Machine-learning estimates, not calculations

## In(101) [I4/mmm] on a Hf5Si3(0001) [P63/mcm] substrate
estimated r²SCAN+rVV10 results
interface separation energy: 2.55 J m⁻²

## I4/mmm In(110) on R-3m Bi(01-12)
estimated r²SCAN+rVV10 results
interface separation energy: 0.81 J m⁻²